Output of a DFT surrogate for real and hypothetical materials (not first-principles results).

an ML model of the study of adsorption in HSE06+D4 (starting from r2SCAN's structures) predicts that the (103) face of ScTiGe [I4/mmm, No. 139] has a CO adsorption energy (HSE06+D4) of -2.78 eV.